# Values estimated by a neural network for known or invented materials (not simulated directly)

CeRe4As12 (space group No. 204) / ML-r2SCAN meta-GGA / shear modulus 87 GPa
Co3RhGa4 (space group No. 47) / ML-r2SCAN meta-GGA / bulk modulus 183 GPa